Neural-network predictions for materials that may not exist (not first-principles results).

ML-r²SCAN gives orthorhombic Ag2BeS2Se2Si in Fmm2, no. 42 a highest phonon frequency ω_max of 570 cm^-1. ML-r²SCAN gives orthorhombic GeKNaO3 in Pna2_1, no. 33 a highest phonon frequency ω_max of 866 cm^-1. ML-r²SCAN gives orthorhombic Ac3GaMnS7 in Pnma, no. 62 a highest phonon frequency ω_max of 394 cm^-1. ML-r²SCAN predicts that tetragonal germanium(IV) sulfide in I4/mmm, no. 139 has a highest phonon frequency ω_max of 451 cm^-1. ML-r2SCAN+U predicts that orthorhombic FeO7Pr2Sb in Imma, no. 74 has a highest phonon frequency ω_max of 739 cm^-1. ML-r²SCAN predicts that monoclinic Ca2Sb2Zn in P2_1/c, no. 14 has a highest phonon frequency ω_max of 233 cm^-1. ML-r²SCAN predicts that monoclinic Hf4N3Sn2 in C2/m, no. 12 has a highest phonon frequency ω_max of 659 cm^-1. ML-r2SCAN+U predicts that triclinic B2Ba2NiO6 in P-1, no. 2 has a highest phonon frequency ω_max of 1367 cm^-1. ML-r²SCAN predicts that hexagonal Cs4Cu3FrS13Si3 in P6_3/m, no. 176 has a highest phonon frequency ω_max of 595 cm^-1. ML-r2SCAN+rVV10 gives GaIn4As5 in Imm2 a highest phonon frequency ω_max of 255 cm^-1. ML-r2SCAN+rVV10 predicts that orthorhombic Bi6Cs6In3Lu5Na3P5 in Ibam, no. 72 has a highest phonon frequency ω_max of 330 cm^-1. ML-r²SCAN gives tetragonal HfO4Zr in I4_1/amd, no. 141 a highest phonon frequency ω_max of 772 cm^-1. ML-r²SCAN predicts that monoclinic Cu2O3Ti in C2/m, no. 12 has a highest phonon frequency ω_max of 793 cm^-1. ML-r²SCAN predicts that rhombohedral bismuth scandium oxide in R3c, no. 161 has a highest phonon frequency ω_max of 671 cm^-1. ML-r²SCAN predicts that Sc3NiIr in Pmmn has a highest phonon frequency ω_max of 278 cm^-1. ML-r²SCAN predicts that hexagonal gallium(III) phosphite in P6_3/m, no. 176 has a highest phonon frequency ω_max of 2573 cm^-1. ML-r²SCAN predicts that cubic AgNi2Ta in F-43m, no. 216 has a highest phonon frequency ω_max of 245 cm^-1. ML-r²SCAN gives PbFCl-type calcium hydride bromide a highest phonon frequency ω_max of 1179 cm^-1. ML-r²SCAN gives rhombohedral Al2CrO8Te in R-3, no. 148 a highest phonon frequency ω_max of 828 cm^-1. ML-r²SCAN gives NaCrMo2O8 in C2/c a highest phonon frequency ω_max of 993 cm^-1. ML-r2SCAN+rVV10 gives KCdCl3 in Pnma a highest phonon frequency ω_max of 263 cm^-1. ML-r²SCAN predicts that rhombohedral InMg2O6Ra in R3, no. 146 has a highest phonon frequency ω_max of 670 cm^-1. ML-r2SCAN+U predicts that tetragonal Cr2Gd2Mn7O21Si3 in I4_1/a, no. 88 has a highest phonon frequency ω_max of 970 cm^-1. ML-r²SCAN gives BPdIrTe6 in P-31c a highest phonon frequency ω_max of 522 cm^-1.